We used a machine-learned model to estimate what the named method would give for every value below; these are not calculations or measurements. Some random noise has been added.

Property: relaxed separation work; system: a film of TiN(001) on Ti-ended aluminium diboride-type TiB2(0001) with S at 0.41 monolayer coverage at the interface (remark: not checked against measurements); ML-predicted r2SCAN value: about 1.0 J/m².
With exchange and correlation described by ML-predicted r2SCAN, the bulk-to-interface transfer energy (dopant energy at the best interface site minus that in the semiconductor) for one B atom in an interstitial position at the plane of contact between VSi2 and Ge(110) (remark: an idealized interface) is -3.7 eV.
We consider Mg on the Si sublattice in the first coordination shell of vanadium on the Si sublattice in Si (Fd-3m) (remark: all defects neutral), for which the ML-predicted HSE06 defect-defect binding energy is 1.97 eV.
In the case of an interface between Sc3Si5 and SiGe(110) containing substitutional Be (remark: an idealized interface), the solute segregation energy (energy with the dopant at its preferred interface site less that with it in the semiconductor) from ML-predicted r2SCAN is about -1.77 eV.
For Sn substituting for Ge and substitutional Co on the Ge site on neighbouring sites in quartz-type GeO2, we find the ML-predicted HSE06 pair binding energy (neutral charge states, negative if unbound) to be 0.90 eV.
At the ML-predicted HSE06 level, the defect-pair binding energy for a pair of adjacent defects in monolayer MoSe2 comprising one O atom in place of a host Se atom and an extra Fe atom on the monolayer (remark: all defects neutral) is 0.2 eV.
The entry for the nearest-neighbour configuration of a vacant Y site and a single Se atom replacing O in bixbyite Y2O3 (remark: all defects neutral) records the ML-predicted HSE06 pair binding energy as about 3.7 eV.
With ML-predicted HSE06, the stepwise interstitial binding energy for the defect in Ge made by adding one S atom in an interstitial position to a cluster of one Se substituted next to a vacancy (remark: all defects neutral) is 3.1 eV.
The table lists the ML-predicted HSE06 neutral-state binding energy for a complex of the Se_Ge substitutional defect and one Ni atom in an interstitial position at nearest-neighbour separation in germanium as 0.7 eV.
